- amorphous Si74Ni26 oxynitride with 30% N: ML-r2SCAN (remark: a learned potential made the glass) dielectric constant κ (static) 6.47
- glassy Si₀.₆₅La₀.₃₅O₁.₁₁₁N₀.₄₇₆: ML-r2SCAN (remark: a learned potential made the glass) dielectric constant κ (static) 13.1
- amorphous P60Ta25Ir15 oxide: ML-r2SCAN (remark: a learned potential made the glass) dielectric constant κ (static) 8.9
- glassy 20.4Al₂O₃-36.9ZnO-35.7SnO₂-7Ga₂O₃ (mol%): ML-r2SCAN (remark: a learned potential made the glass) dielectric constant κ (static) 12.1
- glassy Sr₀.₅₄Si₀.₄₆O₀.₄₄₉N₀.₆₇₄: ML-r2SCAN (remark: a learned potential made the glass) dielectric constant κ (static) 12.6
- glassy 70.8Ta₂O₅-17.9P₂O₅-11.3SiO₂ (mol%): ML-r2SCAN (remark: a learned potential made the glass) dielectric constant κ (static) 14.0
- glassy Si₀.₆₁Al₀.₃₉O₀.₇₀₅N₀.₇₃₄: ML-r2SCAN (remark: a learned potential made the glass) dielectric constant κ (static) 7.9
- glassy 90.1ZrO₂-9.9La₂O₃ (mol%): ML-r2SCAN (remark: a learned potential made the glass) dielectric constant κ (static) 24.3